Machine-learning estimates, not calculations

Calculations on a P–Co defect pair (P_C–Co_C) in diamond (C) with ML-estimated hybrid DFT (HSE06) yield a pair binding energy ((Co_C-P_C)^{••} formed from Co_C^{•} + P_C^{•}, energy cost of separating the pair) of -1.57 eV.
With ML-estimated hybrid DFT (HSE06), we obtain for Au on Si's site next to interstitial Cu in diamond cubic Si (Fd-3m) (remark: shallow levels aren't counted) a (0/1−) acceptor level above the valence band of 0.74 eV.
With estimated hybrid DFT (HSE06), we obtain for a Ta–As defect pair (Ta_Ga–As_N) in alpha-GaN a pair binding energy ((As_N-Ta_Ga)^{••} formed from As_N^{×} + Ta_Ga^{••}, energy cost of separating the pair) of 0.13 eV.
With ML-estimated hybrid DFT (HSE06), we obtain for an As–Al defect pair (As_Si–Al_Ge) in zinc-blende Si0.5Ge0.5 (F-43m) (ordered alloy structure) a pair binding energy (neutral pair from neutral constituents, energy cost of separating the pair) of 1.77 eV.